To the reader: each result here is what a machine-learned model estimates the named functional would give, not a calculation or measurement. Some random noise has been added.

Based on ML-predicted hybrid DFT (HSE06), the binding energy (positive if they attract) (between neutral defects) for lithium at an interstitial site next to a substitutional platinum dopant in silicon is estimated at about 1.6 eV.
For one bismuth atom in place of a host Ge atom placed at the WNi$_4$-on-Ge(111) interface (remark: an idealized interface), the ML-predicted DFT (r2SCAN) best-site segregation energy is -1.3 eV.
For a complex of one vacancy and one Sn and one In on adjoining lattice sites in diamond cubic Si (Fd-3m, #227), ML-predicted hybrid DFT (HSE06) gives the full dissociation energy (cost of separating the cluster into a vacancy and individual dopants, all neutral) as 3.2 eV.
Result for ZrO$_2$(210) (polar orthorhombic hafnia type) coated with TiAl(101), with 7.8 atoms of hydrogen per square nanometre at the boundary (remark: not checked against measurements), ML-predicted DFT (r2SCAN) level, work of separation after relaxation: 0.8 J/m2.
For a system consisting of Ag on La's site next to interstitial Cl in hexagonal La2O3 (P-3m1), the ML-predicted hybrid DFT (HSE06) binding energy (positive if they attract) (between neutral defects) is 0.8 eV.
For the relaxed separation work (lower of the values for leaving the impurity on the film or on the substrate) of Ca(111) on B-terminated CuAl2-structured W$_2$B(001) with an amount of hydrogen equivalent to 1 ML between them (remark: this method has passed no lab check, and failed one on pairs that react), ML-predicted r2SCAN+rVV10 yields about 1.73 J/m2.
Estimated binding energy (positive if they attract) (between neutral defects) for a zinc–niobium defect pair (Zn(i)–Nb(Ti)) in rutile titanium dioxide (ML-predicted hybrid DFT (HSE06)): about -0.2 eV.
For the segregation energy (final minus initial energy as the dopant leaves the semiconductor interior for the best interface site) for the Au_i defect at the interface of Ni$_2$Ge on Ge(110) (remark: an idealized interface), the ML-predicted DFT (r2SCAN) value is about -2.7 eV.
For an extra oxygen atom between lattice sites held at a vacancy decorated with four Zn on adjacent substitutional sites in Si, we find the ML-predicted hybrid DFT (HSE06) neutral-interstitial binding energy to be about 1.4 eV.
The ML-predicted DFT (r2SCAN) data give the bulk-to-interface transfer energy (dopant energy at the best interface site minus that in the semiconductor) for a single aluminum atom replacing Si placed at the Eu-on-Si(100) interface (remark: an idealized interface) as -1.10 eV.
ML-predicted hybrid DFT (HSE06) pair binding energy (> 0 is attractive) for neutral defects for the (Pt_i + Sb_Si) complex in diamond cubic silicon: about 0.6 eV.
